A fitted model's guesses (not first-principles results)

ZrIr$_{3}$(111)/Zr$_{2}$N$_{2}$S(0001) stack by ML-r2SCAN+rVV10 with HSE06 band edges (remark: this method failed a lab check) -> Schottky barrier Φ$_{n}$ 0.08 eV